Surrogate-model predictions for known or invented materials:

We ran ML-r2SCAN+rVV10 on cubic HfRu(100) deposited on CdV2(100) (Pna21) (remark: this method failed a lab check) and found that its work of separation is 3.88 J m-2. We ran ML-r2SCAN on the (20-1) surface of Na2PaF7 (C2/c) (from the bulk band edges) and found that its ionization potential is 9.69 eV. When RaGe (P4/n, no. 85) is calculated with ML-HSE06, the predicted E_gap is 0.00 eV. We ran ML-r2SCAN+rVV10 on amorphous SiO2/Na2O-doped WO3 (14.8 mol% SiO2 and 5.8 mol% Na2O) (remark: a learned potential made the glass) and found that its energy of formation ΔEf is -2.32 eV per atom. When β-Al0.5In0.25Ga1.25O3/β-Al0.5Ga1.5O3 on β-AlGaO3(010) is calculated with an ML model of a dielectric-dependent hybrid+SOC (remark: this method failed a lab check), the ΔEv (first layer relative to the second layer) is 0.08 eV. We ran ML-G0W0 with spin-orbit coupling on La2YAl3As6 (P-1, no. 2) and found that its predicted E_gap is 1.00 eV. We ran ML-r2SCAN+rVV10 with HSE06 band edges on rock-salt ThSe(100) on cubic MgSe2(100) (remark: this method failed a lab check) and found that its φBn is 1.03 eV. When Sr2NbN3 (C2/c, no. 15) is calculated with ML-r2SCAN (remark: without LO-TO splitting), the highest phonon wavenumber at q = 0 (without LO–TO splitting) is 902 1/cm. When a dilute Pd impurity in Ir (P63/mmc, no. 194) is calculated with ML-r2SCAN, the heat of solution with respect to the pure elemental solute is 0.56 eV. When AgZn on ZnTe(001) is calculated with ML-r2SCAN, the interface energy is 0.71 J m-2. When tetragonal Sn(100) deposited on cubic C(110) is calculated with ML-r2SCAN+rVV10 (remark: this method failed a lab check), the work of separation is 2.65 J m-2. We ran ML-r2SCAN on CsNa(O2)2 (P-1, no. 2) and found that its me* is 7.2 mₑ. When Cs3Lu(PO4)2 (P21/m, no. 11) is calculated with ML-r2SCAN, the mh* is 13.5 mₑ. We ran ML-r2SCAN+rVV10 with HSE06 band edges on fcc Ag(111) on orthorhombic Cs2P3(001) (remark: this method failed a lab check) and found that its φBn is 1.39 eV. When Pm-3n Nb3Te(110) on Fm-3m CaO(100) is calculated with ML-r2SCAN+rVV10 with HSE06 band edges (remark: this method failed a lab check), the φBn is 1.09 eV. When Au3InS6 (Cmc21, no. 36) is calculated with ML-r2SCAN, the mh* is 1.57 mₑ. When CaZr2Sn (I4/mmm, no. 139) is calculated with ML-PBEsol, the bulk modulus is 70 GPa. We ran ML-r2SCAN on Rb4CdU3O12 (Im-3m, no. 229) and found that its predicted E_gap is 2.22 eV. We ran ML-r2SCAN+rVV10 with HSE06 band edges on monolayer MoSSe (Se side down) contacted by NbS2 (remark: this method failed a lab check) and found that its φBn is 1.84 eV. When a S-on-Sn antisite in SnS2 (P-3m1, no. 164) (at the chemical potential limit most favorable to the defect) is calculated with ML-r2SCAN+rVV10 with HSE06 band edges (remark: further charges may be stable), the midgap formation energy is 1.76 eV. When cubic YN(100) deposited on cubic HfW2(100) is calculated with ML-r2SCAN+rVV10 (remark: this method failed a lab check), the work of separation is 2.72 J m-2. We ran an ML model of a dielectric-dependent hybrid+SOC on β-In0.25Al0.75GaO3/β-AlGaO3, coherently strained to (001)-oriented β-In0.5Ga1.5O3 (remark: this method failed a lab check) and found that its ΔEv (first layer relative to the second layer) is 0.07 eV. We ran an ML model of a dielectric-dependent hybrid+SOC on Pb0.5Ba0.5ZrO3/BaTiO3, coherently strained to (001)-oriented SrHf0.5Sn0.5O3 (remark: this method failed a lab check) and found that its ΔEv (first layer relative to the second layer) is 0.25 eV. We ran ML-r2SCAN+rVV10 with HSE06 band edges on tetragonal PbTiO3(100) with an orthorhombic CaTiO3(001) overlayer and found that its ΔEv (film relative to the substrate) is -1.23 eV. We ran ML-r2SCAN+rVV10 on trigonal BaZnO2(0001) deposited on tetragonal Zr9S2(001), fit 4 (remark: this method failed a lab check) and found that its work of separation is 3.33 J m-2. We ran an ML model of the study of adsorption in HSE06 (starting from r2SCAN's structures) on the (001) facet of ScNbSb (P4/nmm, no. 129) and found that its ΔE_ads(CO) at the HSE06 level is -0.90 eV. When a-Hf0.57Al0.37Zr0.06O1.56N0.17 is calculated with ML-r2SCAN with HSE06's shift (remark: a learned potential made the glass; this method failed a lab check), the predicted band gap energy by the Tauc method is 4.53 eV. When CdZnTeSe (I212121, no. 24) is calculated with ML-HSE06, the predicted E_gap is 1.66 eV. We ran ML-r2SCAN with HSE06 band edges on the Pd2Ga/c-BN(110) metal-semiconductor junction (remark: this method failed a lab check) and found that its φBn is 2.49 eV. We ran ML-HSE06 on ZnRh2SiS6 (P21, no. 4) and found that its optical permittivity ε_opt is 8.8. When crystalline AlTc in contact with HfO2, interfacial oxygen 2 nm⁻² is calculated with ML-r2SCAN (remark: a learned potential made the glass), the work of separation with slabs frozen at the interface geometry is 2.74 J m-2. We ran ML-r2SCAN on Sc2Pt2Ga (C2/c) and found that its enthalpy of formation is -1.15 eV per atom.